The ML-estimated shear modulus of Er$_{0.4}$Sr$_{0.6}$ (P6$_3$/mmc, no. 194) takes the value 8.6 GPa.